ML-r2SCAN+rVV10 gives Ni (111) in contact with Fe2P-structured Pd2Si (11−21) (remark: this method failed a lab check) a separation work of 3.62 J m⁻².
ML-r2SCAN gives Cu3Se2 on GaP(110) a specific interface energy γ_i of 0.52 J m⁻².
ML-r2SCAN+rVV10 with HSE06 band edges predicts that the triclinic HfZrO4 (001) [baddeleyite (001)]/AgInO2 (01-12) heterojunction has a hole barrier from the film into the substrate of -1.19 eV.
ML-HSE06 gives amorphous Ti16.7Si13.3Sc4.1O66 (remark: a learned potential made the glass) a predicted bandgap with tail states of 4.33 eV.
ML-r2SCAN predicts that CoY2Sb [P21/m] has a modulus of rigidity (G) of 40.6 GPa.
ML-r2SCAN predicts that Ag2Cu2HfP6O18 [C2/m] has a modulus of rigidity (G) of 22.3 GPa.
ML-r2SCAN+rVV10 predicts that BL CdMn2O2Cl2 (remark: this method failed a lab check) has a work of adhesion (W_ad) of 0.298 J m⁻².
ML-r2SCAN gives Ir3Lu on an amorphous HfO2 substrate (remark: a learned potential made the glass; this method failed a lab check) an effective workfunction Φ_eff of 4.04 eV.